Na2TmWO4(VO4) (Ibca) by ML-r²SCAN => mean electron mass 5.6 electron masses